The numbers that follow are not calculations or measurements: all are machine-learned estimates of what the specified method would give. Some random noise has been added.

In ML-estimated HSE06 hybrid DFT, the E_b (positive if bound) for neutral defects associated with the Bi–Na complex (BiSi–NaSi) in diamond cubic silicon (Fd-3m, no. 227) is 2.3 eV.
When a defect pair of a Si vacancy and a substitutional W dopant in diamond cubic silicon is treated with ML-estimated HSE06 hybrid DFT, the E$_{bind}$ (> 0 is attractive) for neutral defects is 2.38 eV.
Within ML-estimated HSE06 hybrid DFT, the sequential binding energy (energy with which the preformed neutral cluster holds one further neutral interstitial) for a dopant-vacancy complex of composition As3V in Si after capturing Cr at an interstitial site comes to 1.9 eV.
Using ML-estimated HSE06 hybrid DFT, we find that the E_bind for neutral pair from neutral constituents (positive = bound) for substitutional fluorine complexed with a niobium interstitial defect in diamond cubic Si (Fd-3m, cubic) is 3.1 eV.
For Ba on Ge's site next to interstitial Cr in diamond-cubic Ge (Fd-3m), the binding energy (positive if they attract) (between neutral defects) expected from ML-estimated HSE06 hybrid DFT is 2.2 eV.
The short answer is that the ML-estimated HSE06 hybrid DFT E_bind for neutral defects (isolated defects minus complex) for Mg on Si's site next to interstitial O in diamond cubic Si (Fd-3m) is 0.93 eV.
Checked the ML-estimated HSE06 hybrid DFT binding energy Eb (isolated defects minus complex) for neutral pair from neutral constituents for the (Nb(Ge) + Mo(Ge)) complex in diamond-cubic germanium and got 1.8 eV.
Going by ML-estimated HSE06 hybrid DFT, the pair binding energy (neutral defects, > 0 is attractive) for a complex of an interstitial hafnium atom and an interstitial ruthenium atom (Hf_i–Ru_i) in diamond cubic Si (Fd-3m, cubic) should be 1.0 eV.
If ML-estimated HSE06 hybrid DFT is used for Ni_{i}-C_{i} in zinc-blende SiGe (alloy in an ordered configuration), the resulting binding energy (positive if they attract) (between neutral defects) is 1.10 eV.
Question: For a single SiV defect in α-Ge after capturing a single Li interstitial, what is the interstitial trapping energy (energy before capture minus energy after, neutral charge states throughout) in ML-estimated HSE06 hybrid DFT? Answer: 1.52 eV.
In the case of Au on Si's site next to vanadium on Si's site in zinc-blende SiGe (F-43m, an ordered alloy), the E$_{bind}$ (energy released on pairing) for neutral defects from ML-estimated HSE06 hybrid DFT is 1.4 eV.
Using ML-estimated HSE06 hybrid DFT, we find that the pair binding energy (neutral defects, energy released on pairing) for the Ga(Si)–Sr(Ge) pair in zinc-blende GeSi (ordered alloy phase) is about 0.8 eV.
The ML-estimated HSE06 hybrid DFT data give the interstitial detachment energy (cost of moving the added interstitial far from the cluster, all species neutral) for one Ru atom in an interstitial position attached to the N4V cluster in Si-I as about 0.0 eV.
For the interstitial trapping energy (energy before capture minus energy after, neutral charge states throughout) of the complex formed when the Ta_i defect joins the Bi4V cluster in diamond-cubic Ge (Fd-3m), ML-estimated HSE06 hybrid DFT yields 1.0 eV.
